a-Si0.75La0.21Al0.04O1.364N0.341 | ML-r2SCAN with HSE06's shift (remark: a learned potential made the glass; this method failed a lab check) | estimated Tauc gap 5.41 eV
TiO2 (Pbca, No. 61), substitutional Al impurity at the Ti site (Al_Ti) | an ML model of the study of a defect (r2SCAN, against HSE06's band edges) (remark: further charges may be stable) | defect's formation energy in mid-gap, under the growth that favours it 0.52 eV
Al0.25Ga0.75As/In0.3125Ga0.6875Sb on InP(001) | ML-HSE06+SOC (remark: this method failed a lab check) | hole barrier from the first layer into the second -0.93 eV
Ca2CuGa3Al4 (P-4m2, No. 115) | ML-r²SCAN | plasma frequency 4.26 eV
a-Ag38Ge25Si14S23 | ML-r²SCAN (remark: a learned potential made the glass) | static dielectric constant 22.0
Ir(001) on KTaO3(110) (cubic perovskite structure) | ML-r2SCAN+rVV10 with HSE06 band edges | electron barrier 0.20 eV
Ra3Bi2O6 (I4/mmm), (101) surface | ML-r²SCAN | ionization potential 3.35 eV
K2Te5(10-12) slab (P3_121, No. 152) | ML-r2SCAN+rVV10 | surface energy 0.28 J/m2
Zn2OS (Pmmn, No. 59) | ML-HSE06 | estimated band gap 2.22 eV
SiO2–CrRu interface | ML-r²SCAN (remark: a learned potential made the glass) | unrelaxed work of separation 1.25 J/m²
Na5La4Ge4O16F (I-42m, No. 121) | ML-r2SCAN, quasi-harmonic to first order | mean linear thermal expansion at 300 K by r2SCAN 13.3 10⁻⁶/K
Pd (100) contact to monolayer ZrNCl | ML-r2SCAN+rVV10 | unrelaxed work of separation 0.57 J/m²
anti-ThCr2Si2-type La2BiO2 (103) with a cubic CaSe (100) overlayer | ML-r2SCAN+rVV10 (remark: this method failed a lab check) | work of separation 0.87 J/m²
ZrNiO3 (Pbam, No. 55) | ML-HSE06 | electronic permittivity 4.72
Mg5Ga2/Si (110) contact, with Sr segregation | ML-r2SCAN with HSE06 band edges (remark: this method failed a lab check) | electron barrier 0.50 eV
Cu (100) contact to monolayer α-In2Se3 (tetrahedral In down) | ML-r2SCAN+rVV10 | unrelaxed work of separation 0.85 J/m²